crystal & space group & case & method & ionisation energy [eV] \\
\hline
tetragonal Rb$_{2}$MnV$_{2}$O$_{7}$ & #113 & (201)-oriented surface & ML-r2SCAN+U & 4.46 \\